Estimates for ideal, clean interfaces

[ML-r2SCAN+rVV10] trigonal MgBe2N2(0001) covered by rhombohedral YI3(0001): ideal work of separation (W_sep) = 0.19 J m⁻²
[ML-r2SCAN+rVV10] Pm-3m Na3OCl(100) on Fm-3m Rb2PtCl6(100): ideal work of separation (W_sep) = 0.38 J m⁻²
[ML-r2SCAN+rVV10] Pm-3m Sc3InN(110) on I-42d CdSnAs2(101) (remark: this method failed a lab check: work of separation): ideal work of separation (W_sep) = 2.15 J m⁻²
[ML-r2SCAN+rVV10] tetragonal Ta2Si(211) covered by cubic Ni(111): ideal work of separation (W_sep) = 4.64 J m⁻²